ML-DFT (r2SCAN) predicts that Ti3Zr/a-SiO2 (remark: a learned potential made the glass; this method failed a lab check) has an effective work function of 3.72 eV.
ML-r²SCAN+rVV10 gives a neutral Rb monovacancy (V_Rb) in rubidium copper bismuth antimonide (Rb4Cu2BiSb) [No. 38] (Rb-rich) a defect formation energy of 1.41 eV.
ML-DFT (r2SCAN) predicts that ScNbNi [Cmcm] has a plasma frequency of 3.86 eV.
ML-r²SCAN with HSE06 band edges predicts that Zn on S's site in MgZn3S4 [P-43m] (in the growth that favours it most) (remark: further charges may be stable) has a formation energy with Fermi level in mid gap of 2.74 eV.
an ML model of a dielectric-dependent hybrid+SOC gives the Y0.5Bi0.5ScO3/Sr0.5Pb0.5Sn0.5Ti0.5O3 interface grown on PbHf0.25Ti0.75O3(001) (remark: this method failed a lab check) an electron barrier from the first layer into the second of -0.63 eV.
ML-DFT (r2SCAN) predicts that HoGaSn intermetallic [No. 216] (remark: without LO-TO splitting) has a top optical phonon of 160 cm⁻¹.
ML-hybrid DFT (HSE06) predicts that AgPF6 [R-3m] has an estimated band gap of 5.72 eV.
ML-DFT (r2SCAN) predicts that the (001) face of ScRuSn2 intermetallic [No. 139] has a work function of 4.52 eV.
ML-DFT (r2SCAN) predicts that yttrium aluminum nitride (YAl3N4) [No. 2] has an electronic permittivity by r2SCAN of 5.03.
an ML model of a learned potential gives a-Sc0.53Ta0.34Al0.13O0.92N0.613 a density of 5.57 g/cm³.
ML-HSE06+SOC predicts that GaP/In0.8125Ga0.1875P on GaAs(001) (remark: this method failed a lab check) has a hole barrier from the first layer into the second of 0.06 eV.
ML-r²SCAN with HSE06 band edges gives a vanadium atom occupying a La lattice site in calcium lanthanum niobium oxide (Ca2LaNbO6) [No. 146] (remark: further charges may be stable) a transition level above valence band (0/-1) of 3.96 eV.
ML-hybrid DFT (HSE06) predicts that the (10-10) face of lithium magnesium antimonide (LiMgSb) [No. 186] (from the bulk band edges) has an ionization potential of 3.54 eV.
ML-r²SCAN+rVV10 gives the Zn(10-10)/1L-α-In2Se3 (tetrahedral In down) contact a unrelaxed work of separation of 0.31 J/m².
ML-r²SCAN+rVV10 predicts that the Mg(0001)/1L-BiOCl contact has a unrelaxed work of separation of 0.33 J/m².
ML-PBE0 predicts that Au1 Ca2 Cu1 La1 S5 [No. 12] has a static permittivity of 16.0.